Cd(0001)–Sn-ended Ti2SnC(0001) (211 MAX type) interface by ML-r²SCAN+rVV10 (remark: this method failed a lab check) -> interfacial cleavage energy 1.2 J m-2